Machine-learned estimates follow: all values approximate what the named method would give, and none is a calculation or measurement. Some random noise has been added.

Modelling one Sn atom in place of a host Si atom sitting between the CaGe film and the Si(100) surface (remark: an idealized interface) with ML-predicted DFT (r2SCAN), one finds that the segregation energy (minimum dopant energy over interface sites minus its energy within the semiconductor) is -0.9 eV.
System: Bi on Ge's site next to interstitial Hf in zinc-blende SiGe (F-43m, an ordered alloy); functional: ML-predicted hybrid DFT (HSE06); E_b for neutral pair from neutral constituents (positive means attraction): 0.12 eV.
Estimated best-site segregation energy for the Hf_i defect placed at the CuAl2-on-Si(100) interface (remark: an idealized interface) (ML-predicted DFT (r2SCAN)): about -2.81 eV.
Next is the complex formed when the Pt_i defect joins a vacancy with four Sn on neighbouring lattice sites in diamond-cubic Ge (Fd-3m), where ML-predicted hybrid DFT (HSE06) puts the interstitial trapping energy (energy before capture minus energy after, neutral charge states throughout) at 2.30 eV.
The table lists the ML-predicted r2SCAN+rVV10 relaxed work of separation for the Rh(001)/rhombohedral trifluoride-type AlF3(10-10) junction incorporating H at an areal density of 7.5 nm^-2 (remark: this method failed a lab check: a work of adhesion's change between two substrates) as 0.3 J m-2.
Entry for Mg on a host lattice site in the interfacial region of Ti3Rh5/Si(110) (remark: an idealized interface): ML-predicted DFT (r2SCAN) segregation energy (energy change on moving the dopant from inside the semiconductor to its most stable interface site) = -3.1 eV.
We report the ML-predicted hybrid DFT (HSE06) association energy (neutral pair from neutral constituents, positive if bound) for interstitial Cu next to interstitial Li in tetragonal SrTiO3 (I4/mcm) as 0.9 eV.
Density functional theory with ML-predicted hybrid DFT (HSE06) puts the pair binding energy for neutral defects (> 0 is attractive) for the Mo-Ru pair (Mo_Ge–Ru_Ge) in Ge at 1.2 eV.
Evaluating the work of separation after relaxation for an interface holding 1.2e15 H atoms per square centimetre between Ta(110) and B-type pentoxide-type Ta2O5(100) (remark: this method failed a lab check: a work of adhesion's change between two substrates) with ML-predicted r2SCAN+rVV10 gives 1.1 J m-2.
Using ML-predicted DFT (r2SCAN), we find that the solute segregation energy (energy with the dopant at its preferred interface site less that with it in the semiconductor) for an interstitial Pd atom sitting between the Be film and the Si(110) surface (remark: an idealized interface) is about -1.9 eV.
Estimated pairing energy (positive = bound) for neutral pair from neutral constituents for Hf on Al's site next to interstitial Zr in rhombohedral LaAlO3 (R-3c) (ML-predicted hybrid DFT (HSE06)): 0.7 eV.
The ML-predicted hybrid DFT (HSE06) result for the capture energy (drop in energy on adding one neutral interstitial to the neutral cluster) of the defect in diamond-cubic germanium made by adding a single Co interstitial to the vacancy-centred MgV cluster is 1.9 eV.
If ML-predicted DFT (r2SCAN) is used for an overlayer of Y(0001) on α-MoB-type MoB(112) with N at an areal density of 2.6 nm^-2 at the buried interface (remark: not checked against measurements), the resulting work of separation is about 2.8 J m-2.
